At the ML-r²SCAN+rVV10 level, amorphous Zr0.56Al0.33Ge0.11Ox (remark: a learned potential made the glass) shows a Young's modulus of elasticity of 136 GPa.
According to ML-r²SCAN+rVV10, the (1 3 1) surface plane of Au1 Ba1 S1 Sc1 Se2 [Cmcm] (from the bulk band edges) has an ionization potential of 4.37 eV.
At the ML-DFT (r2SCAN) level, the (1 1 0) surface plane of Pd14 Ti1 V1 [Pmm2] shows a vacuum work function of 4.76 eV.
At the ML-DFT (r2SCAN) level, Ca3Si2PbSe5 [R-3m] shows a compression modulus of 48.2 GPa.
According to ML-DFT (r2SCAN), the (1 1 0) surface plane of Ga1 K3 O5 Si1 [Pna2_1] (from the bulk band edges) has an ionization potential of 4.18 eV.
According to ML-r²SCAN+rVV10 with HSE06 band edges, barium on the cesium site (BaCs) in Cs1 Np1 Te3 Zn1 [Cmcm] (at the allowed chemical potentials that minimize its formation energy) (remark: further charges may be stable) has a defect formation enthalpy with the Fermi energy at midgap of 0.55 eV.
According to ML-DFT (r2SCAN), the (0 2 1) surface plane of Ba2 F7 Rh1 [P2_1/c] (from the bulk band edges) has an ionization potential of 6.33 eV.
According to ML-DFT (r2SCAN), Mn1 Pd2 [P-3m1] has an E_form of -0.38 eV per atom.
At the ML-DFT (r2SCAN) level, amorphous W70B30 (remark: a learned potential made the glass) shows a formation energy relative to the pure elements of 0.10 eV per atom.
According to ML-r²SCAN with HSE06 band edges, the Ni2Ge/Si(110) metal-semiconductor junction (remark: this method failed a lab check) has a Schottky barrier height for electrons of 0.48 eV.
At the ML-G0W0 with spin-orbit coupling level, As1 Cd2 I1 [Pmma] shows a predicted band gap of 1.56 eV.
According to ML-r²SCAN+rVV10 with HSE06 band edges, carbon on the boron site (CB) in B7 Mg1 Mn2 Sb9 [F-43m] (remark: further charges may be stable) has a (0/+1) defect level above the top of the valence band of 0.68 eV.
At the ML-r²SCAN with hybrid band edges level, amorphous TiO1.71N0.19/WSe2 monolayer (remark: a learned potential made the glass; this method failed a lab check) shows a conduction-edge offset (Ti1O1.71N0.19 minus WSe2) of -0.42 eV.
According to ML-DFT (r2SCAN), La1 N4 Sc1 W1 [Pnma] has an E_form of -1.40 eV per atom.
According to ML-DFT (r2SCAN), the (3 1 1) surface plane of Al4 Ba1 Y1 [F-43m] has a surface energy of 0.89 J/m^2.
At the ML-hybrid DFT (HSE06) level, ordered Sr0.5Ca0.5S [R3m] shows an ε∞ of 4.33.